Machine-learning estimates, not calculations

film of TiN(100) on CuMnAs(100) | ML-estimated r2SCAN+rVV10 | separation work 1.69 J m-2